Hf3Mo in P1 / ML-r²SCAN / intraband plasma frequency: 2.62 eV
monolayer MoSi2N4 supported on Td-WTe2 / ML-r²SCAN+rVV10 / work per unit area to rigidly separate the interface: 0.26 J/m2
Ti6Th5O in P4/mmm / ML-GGA-PBEsol / modulus of rigidity (G): 39.5 GPa
orthorhombic MgKBrCl4 in Pnma, orthorhombic / ML-HSEsol / high-frequency dielectric constant: 2.79
Fm-3m NaF(100) on C2/c BiVO4(010), fit 2 / ML-r²SCAN+rVV10 (remark: this method failed a lab check) / work per unit area to separate the interface into two free surfaces: 0.47 J/m2
Ca2CoRu3Si4 in P-4m2 / ML-r²SCAN / intraband plasma frequency: 3.53 eV
Ga4As3N in P-43m, neutral N vacancy, N-rich / ML-r²SCAN / formation enthalpy: 1.63 eV
monoclinic WCa2TeO8 in P2, monoclinic, N on the O site (N_O), under the most favorable growth conditions for the defect / ML-r²SCAN with HSE06 band edges (remark: further charges may be stable) / defect formation energy with EF halfway between the VBM and CBM: 4.48 eV
melt-quenched amorphous Hf12Sb28Se60 (at.%) / ML-r²SCAN+rVV10 (remark: a learned potential made the glass) / formation energy: -0.52 eV atom⁻¹
triclinic Sn9Ta3ScGe3P6O42 in P-1, triclinic / ML-HSE / predicted electronic band gap: 3.40 eV
RuAl(110)/AlF3(11−20) interface / ML-r²SCAN+rVV10 with HSE06 band edges / n-type SBH: 2.05 eV
monoclinic magnesium beryllium bismuth sulfide MgBe2Bi6S12 in C2/c, monoclinic / ML-optB86b-vdW / predicted electronic band gap: 1.15 eV